Machine-learning estimates, not calculations

I4/mmm Bi2O2Se(103) on Pnma LaScO3(001)
functional: surrogate r2SCAN+rVV10
work of separation: 1.15 J/m²

film of orthorhombic BaB₂Se₆(001) on cubic Rb₂Se(110)
functional: surrogate r2SCAN+rVV10
work of separation: 0.32 J/m²

film of rhombohedral Ni₃Se₂(101̄1) on bcc Cs(110)
functional: surrogate r2SCAN+rVV10
work of separation: 0.9 J/m²

film of tetragonal Hf₂Si(001) on tetragonal BaHI(001)
functional: surrogate r2SCAN+rVV10
remark: this method failed a lab check: work of separation
work of separation: 0.74 J/m²

film of tetragonal Fe₂B(001) on orthorhombic Cd₂GeAs₄(001)
functional: surrogate r2SCAN+rVV10
remark: this method failed a lab check: work of separation
work of separation: 1.73 J/m²

film of cubic HoTe(100) on cubic YH₂(110)
functional: surrogate r2SCAN+rVV10
work of separation: 1.11 J/m²

film of orthorhombic ScGe(010) on body-centered tetragonal In(101)
functional: surrogate r2SCAN+rVV10
work of separation: 1.38 J/m²

film of bcc Na(110) on tetragonal Mo₂B(101)
functional: surrogate r2SCAN+rVV10
work of separation: 1.44 J/m²

film of monoclinic As₂Se₃(010) on cubic NaBr(100)
functional: surrogate r2SCAN+rVV10
work of separation: 0.25 J/m²

film of bcc V(110) on hexagonal MgB₂(101̄1)
functional: surrogate r2SCAN+rVV10
work of separation: 4.36 J/m²

film of rhombohedral CuGaO₂(011̄2) on orthorhombic Zn₂SnO₄(001) [spinel (100)]
functional: surrogate r2SCAN+rVV10
work of separation: 1.79 J/m²

film of rock-salt ThP(100) on B2 ErMg(100)
functional: surrogate r2SCAN+rVV10
work of separation: 1.9 J/m²

film of orthorhombic TcP₃(100) on scheelite CaWO₄(101)
functional: surrogate r2SCAN+rVV10
work of separation: 0.44 J/m²

film of tetragonal Sn(100) on Cu3Au-type PaIr₃(111)
functional: surrogate r2SCAN+rVV10
work of separation: 2.91 J/m²

film of C15 PrMg₂(111) on rhombohedral B₆P(0001)
functional: surrogate r2SCAN+rVV10
remark: this method failed a lab check: work of separation
work of separation: 3.27 J/m²

film of orthorhombic BaTiO₃(100) on cubic Si(111)
functional: surrogate r2SCAN+rVV10
work of separation: 1.96 J/m²

film of trigonal SiTe₂(011̄1) on tetragonal Ti₅Te₄(110)
functional: surrogate r2SCAN+rVV10
work of separation: 0.88 J/m²

film of cubic KBr(100) on sillenite Bi₁₂GeO₂₀(100)
functional: surrogate r2SCAN+rVV10
work of separation: 0.44 J/m²

film of tetragonal SnF₄(001) on cubic BaS(100)
functional: surrogate r2SCAN+rVV10
work of separation: 0.36 J/m²

I4/mcm CoSn2(110) on Pca21 Bi2MoO6(110)
functional: surrogate r2SCAN+rVV10
remark: this method failed a lab check: work of separation
work of separation: 0.76 J/m²

Fm-3m Cu(110) on R-3m AgScO2(0001)
functional: surrogate r2SCAN+rVV10
remark: this method failed a lab check: work of separation
work of separation: 2.31 J/m²

film of cubic TaN(100) on rhombohedral Bi₂Te₃(0001)
functional: surrogate r2SCAN+rVV10
remark: this method failed a lab check: work of separation
work of separation: 0.94 J/m²

film of WC-type MoP(101̄0) on tetragonal Ti₅Se₄(110)
functional: surrogate r2SCAN+rVV10
work of separation: 1.51 J/m²

film of B2 TiRe(111) on tetragonal Mn₂Au(103)
functional: surrogate r2SCAN+rVV10
work of separation: 3.62 J/m²